Sm2SeSF2 in P-3m1
functional: ML-r2SCAN shifted to the HSE06 gap
optical birefringence at 589 nm: 0.07

trigonal samarium scandate in P321
functional: ML-r2SCAN shifted to the HSE06 gap
optical birefringence at 589 nm: 0.05

Na3Li(C2O4)2 in P-1
functional: ML-r2SCAN+rVV10 shifted to the HSE06 gap
optical birefringence at 589 nm: 0.3

CaYAgTe3 in P21/m
functional: ML-r2SCAN+rVV10 shifted to the HSE06 gap
optical birefringence at 589 nm: 0.16

trigonal Br4KLiMg in P3m1
functional: ML-r2SCAN+rVV10 shifted to the HSE06 gap
optical birefringence at 589 nm: 0.009

monoclinic C13H13ClO2Se in P21
functional: ML-r2SCAN+rVV10 shifted to the HSE06 gap
optical birefringence at 589 nm: 0.25

CaZr4Zn2P2O8 in P1
functional: ML-r2SCAN shifted to the HSE06 gap
optical birefringence at 589 nm: 0.3

hexagonal CuK5P2 in P63/mmc
functional: ML-r2SCAN+rVV10 shifted to the HSE06 gap
optical birefringence at 589 nm: 0.9

YAg3Bi2Mo6O24 in P-1
functional: ML-r2SCAN shifted to the HSE06 gap
optical birefringence at 589 nm: 0.09

monoclinic Cl2Ge4H8MgN8 in P21/c
functional: ML-r2SCAN+rVV10 shifted to the HSE06 gap
optical birefringence at 589 nm: 0.04

rhombohedral AuOSr in R-3m
functional: ML-r2SCAN shifted to the HSE06 gap
optical birefringence at 589 nm: 0.4

Cs4Ag2SbAs in Amm2
functional: ML-r2SCAN+rVV10 shifted to the HSE06 gap
optical birefringence at 589 nm: 1.0

C3H7ClFBr in P21/c
functional: ML-r2SCAN+rVV10 shifted to the HSE06 gap
optical birefringence at 589 nm: 0.10

trigonal F6Pd in P3m1
functional: ML-r2SCAN+rVV10 shifted to the HSE06 gap
optical birefringence at 589 nm: 0.4

rhombohedral AlBa2BiO2Te3 in R-3m
functional: ML-r2SCAN shifted to the HSE06 gap + spin-orbit coupling
optical birefringence at 589 nm: 1.0

rhombohedral Ag3LaS3 in R-3
functional: ML-r2SCAN shifted to the HSE06 gap
optical birefringence at 589 nm: 0.10